crystal; symmetry; theory; hole Fröhlich coupling constant
magnesium fluoride; No. 72; ML-r²SCAN+rVV10 and r²SCAN; 10
NiWSiO6; No. 9; ML-r2SCAN; 4
MgZrGe2O7; No. 5; ML-r2SCAN; 6
Fe2LuBiO6; No. 14; ML-r2SCAN; 2.9
LiBiS2; No. 115; ML-r2SCAN; 1.5
Sr2CaS3; No. 164; ML-r²SCAN+rVV10 and r²SCAN; 2.1
Li4Pt5S9; No. 131; ML-r²SCAN+rVV10 and r²SCAN; 0.8
Cs2Cd(TeO3)2; No. 166; ML-r2SCAN; 10
Ba3P3N7; No. 13; ML-r2SCAN; 4
Cr2BiAs3O12; No. 176; ML-r2SCAN; 7
Rb2U3O8(MnO3)2; No. 2; ML-r2SCAN; 5
Ca2Zn4SnAs6; P-3m1; ML-r²SCAN+rVV10 and r²SCAN; 0.6
SrCa2O3; No. 71; ML-r2SCAN; 4
α-gallium fluoride; -; ML-r2SCAN; 11
Sr2RaTe3; P-3m1; ML-r²SCAN+rVV10 and r²SCAN; 1.8
CsBaVSe4; No. 62; ML-r²SCAN+rVV10 and r²SCAN; 3.0
ordered MnTe0.5S0.5; No. 8; ML-r2SCAN; 1.0
Nb2Ni3O8; C2/m; ML-r²SCAN+U; 2.5
potassium pentavanadate; No. 157; ML-r2SCAN; 6
CsTmCdS3; No. 63; ML-r²SCAN+rVV10 and r²SCAN; 2.9
Sr3Sb6Sn4O26; No. 189; ML-r2SCAN; 9
ordered FrBaVSe0.5S3.5; No. 2; ML-r²SCAN+rVV10 and r²SCAN; 5
Cd3Si2Te7As2; P21/c; ML-r2SCAN; 0.8
ordered BaSe0.8Te0.2; No. 139; ML-r²SCAN+rVV10 and r²SCAN; 2.7
KBa2LaF8; No. 139; ML-r2SCAN; 15
Li2ThF6; No. 150; ML-r2SCAN; 12
Sb3AsS6; Pmc21; ML-r2SCAN; 2.1
BaMg2As2; No. 25; ML-r²SCAN+rVV10 and r²SCAN; 1.1
Li6Nb2O7; P-1; ML-r2SCAN; 4
Sr2MgAsN; No. 36; ML-r²SCAN+rVV10 and r²SCAN; 1.4
Zr4O5N2; No. 12; ML-r2SCAN; 2.9
Na6Pb3P4S16; R3m; ML-r²SCAN+rVV10 and r²SCAN; 5